Approximate values: calculated results with some random noise added.

Entry for C on N's site next to a vacancy of B in h-BN (P63/mmc) (remark: C_N–v_B can rearrange into a lower defect; v_B can rearrange into a lower defect): approximate DFT-r2SCAN association energy for C<sub>N</sub><sup>-1</sup> + V<sub>B</sub><sup>-1</sup> -> (C<sub>N</sub>–V<sub>B</sub>)<sup>-2</sup> (> 0 is attractive) = about 0.4 eV.
Approximate PBE0 predicts the association energy for N<sub>O</sub><sup>0</sup> + H<sub>i</sub><sup>+1</sup> -> (N<sub>O</sub>–H<sub>i</sub>)<sup>+1</sup> (> 0 is attractive) for N on O's site next to interstitial H in Si2N2O (Cmc21) to be about 0.8 eV.
Property: association energy for Ga<sub>Hf</sub><sup>+1</sup> + Y<sub>Zr</sub><sup>+1</sup> -> (Ga<sub>Hf</sub>–Y<sub>Zr</sub>)<sup>+2</sup> (> 0 is attractive); system: Ga on Hf's site next to Y on Zr's site in HfZrO4 (Pc, an ordered alloy) (remark: the host may rearrange around Ga_Hf–Y_Zr(+2); the host may rearrange around Ga_Hf(+1); the host may rearrange around Y_Zr(+1)); approximate DFT-HSE06 value: about 1.1 eV.
If you need the association energy for F<sub>O</sub><sup>+1</sup> + Ga<sub>Sn</sub><sup>-1</sup> -> (F<sub>O</sub>–Ga<sub>Sn</sub>)<sup>0</sup> (> 0 is attractive) for gallium on the tin site complexed with fluorine on the oxygen site in α-SnO, approximate DFT-HSE06 gives about 0.26 eV.
The approximate PBE0 value of the association energy for N<sub>O</sub><sup>+4</sup> + Sn<sub>Hf</sub><sup>0</sup> -> (N<sub>O</sub>–Sn<sub>Hf</sub>)<sup>+4</sup> (> 0 is attractive) for N on O's site next to Sn on Hf's site in monoclinic HfO2 (P21/c) is about 0.1 eV.
